Surrogate-model predictions for known or invented materials

* PdMnTl$_{2}$Se$_{4}$ (I-42m): ML-r2SCAN+rVV10 mean sound velocity v$_{m}$ 1.3 km/s
* Hf$_{3}$CoPtCuAl$_{3}$ (P-6): ML-r2SCAN mean sound velocity v$_{m}$ 3.2 km/s
* Pb$_{2}$SnO$_{2}$Cl$_{2}$ (P2/c): ML-r2SCAN+rVV10 mean sound velocity v$_{m}$ 1.6 km/s
* LaV$_{2}$Mo$_{2}$ (Cmcm): ML-r2SCAN mean sound velocity v$_{m}$ 2.3 km/s
* Mg$_{2}$Au$_{3}$Al (Cmmm): ML-r2SCAN mean sound velocity v$_{m}$ 2.0 km/s
* TiIr$_{4}$Mg$_{5}$ (Immm): ML-r2SCAN mean sound velocity v$_{m}$ 2.9 km/s
* SrRh$_{4}$ (C2/m): ML-r2SCAN mean sound velocity v$_{m}$ 2.7 km/s
* Ta$_{2}$VGaFe$_{4}$Sb$_{2}$ (P-62m): ML-r2SCAN mean sound velocity v$_{m}$ 2.9 km/s
* Gd$_{6}$PtGa$_{2}$ (P-62m): ML-r2SCAN mean sound velocity v$_{m}$ 1.9 km/s
* MgRuCu$_{4}$Ga$_{2}$ (P4/mmm): ML-r2SCAN mean sound velocity v$_{m}$ 2.7 km/s
* SrCu(TiO$_{3}$)$_{2}$ (P-1): ML-r2SCAN mean sound velocity v$_{m}$ 3.7 km/s
* Pd2N9O3 (P63/mmc): ML-r2SCAN mean sound velocity v$_{m}$ 2.1 km/s
* SrHI (strontium hydride iodide) (P4/nmm): ML-r2SCAN+rVV10 mean sound velocity v$_{m}$ 2.1 km/s
* Ta$_{4}$Al$_{5}$ (I4/mmm): ML-r2SCAN mean sound velocity v$_{m}$ 3.4 km/s
* Ru$_{3}$Ge$_{2}$ (P4$_{1}$32): ML-r2SCAN mean sound velocity v$_{m}$ 3.2 km/s
* PdPt$_{2}$Sn (P6$_{3}$/mmc): ML-r2SCAN mean sound velocity v$_{m}$ 2.0 km/s